Surrogate-model predictions

With ML-HSE06, we obtain for Ni on Si's site next to Si on C's site in 4H-SiC (remark: shallow levels aren't counted) a ε(-1/-2) − E_V of 2.58 eV.
Calculations on magnesium at an aluminum site beside beryllium replacing an aluminum atom in alpha-Al2O3 with ML-estimated HSE06 (remark: shallow levels aren't counted) yield a +2/+1 charge-state transition energy above the VBM of 0.12 eV.
Calculations on a manganese atom occupying a gallium site next to titanium on the gallium site in β-Ga2O3 with surrogate HSE06 (remark: shallow levels aren't counted) yield a (+1/0) level measured from the valence band maximum of 2.32 eV.
Calculations on tungsten replacing a hafnium atom paired with zirconium at a hafnium site in polar orthorhombic HfO2 with ML-HSE06 (remark: shallow levels aren't counted) yield a +2/+1 ionization level above the VBM of 2.99 eV.
Calculations on an extra Na atom between lattice sites in the first coordination shell of the S_Si substitutional defect in diamond cubic Si with estimated HSE06 (remark: shallow levels aren't counted) yield a transition level above valence band (+1/0) of 1.04 eV.
Calculations on substitutional As on the N site with an interstitial N atom as its nearest neighbour in wurtzite AlN with surrogate HSE06 (remark: shallow levels aren't counted) yield a +1/0 level relative to the VBM of 2.39 eV.